# Surrogate-model predictions for known or invented materials (not first-principles results)

We ran ML-r2SCAN on Pd3Hf on amorphous HfO2 (remark: a learned potential made the glass; this method failed a lab check) and found that its metal gate effective work function is 4.18 eV.
When the V_K defect in orthorhombic Hf3 K14 O14 Rb2 (#71) is calculated with ML-r2SCAN with HSE06 band edges (remark: further charges may be stable), the E(0/−1) - E_VBM is 1.24 eV.
When Fm-3m SrF2(110) on Fm-3m CaF2(111) is calculated with ML-r2SCAN+rVV10 with HSE06 band edges, the Ev(film) - Ev(substrate) is 0.03 eV.
When cubic NaF(100) on cubic GaSb(111)A is calculated with ML-r2SCAN+rVV10 with HSE06 band edges, the Ev(film) - Ev(substrate) is -6.09 eV.
When hexagonal Ho(10-11) deposited on triclinic HfZrO4(001) [baddeleyite (001)], coincidence cell 2 is calculated with ML-r2SCAN+rVV10 with HSE06 band edges (remark: this method failed a lab check; 4f levels left out), the electron barrier height is 0.75 eV.
We ran ML-r2SCAN on a film of HfOs on SiO2 (remark: a learned potential made the glass; this method failed a lab check) and found that its metal gate effective work function is 3.77 eV.
When a dilute Co impurity in hexagonal Zr (#194) is calculated with ML-r2SCAN, the enthalpy of dissolution of the solute from its elemental form is 1.00 eV.
We ran ML-r2SCAN+U on trigonal Mn2 O18 P4 Te1 Ti1 (#163) and found that its predicted band-gap energy is 1.15 eV.
We ran ML-PBEsol on SrGaGe (P63/mmc) and found that its bulk resistivity at room temperature is 96 uOhm cm.
We ran ML-r2SCAN with HSE06 band edges on WP2 in contact with AlP(001) (remark: this method failed a lab check) and found that its electron barrier height is 0.74 eV.
When CaZnRuB2 (C2/c) is calculated with ML-r2SCAN, the shear modulus G is 56 GPa.
When orthorhombic Li7 N24 Zr16 (#47) is calculated with ML-HSE06, the predicted band-gap energy is 0.00 eV.
We ran an ML model of the study of a defect (r2SCAN+rVV10, against HSE06's band edges) on the Na_i defect in rhombohedral Ge2 I2 Te1 (#166) (remark: further charges may be stable) and found that its defect formation enthalpy at mid-gap EF under the growth conditions most favourable to the defect is 1.14 eV.
When monoclinic Br10 Cs4 Hg1 Pt1 Sr1 (#15) is calculated with ML-r2SCAN+rVV10, the effective mass of electrons is 1.58 mₑ.
We ran ML-r2SCAN+rVV10 on melt-quenched amorphous Hf26N38H36 (at.%, ρ = 2.530 g/cm³) (remark: a learned potential made the glass) and found that its Young modulus is 208 GPa.
We ran ML-r2SCAN on orthorhombic Cu1 Ga2 La1 (#63) and found that its plasma frequency is 3.98 eV.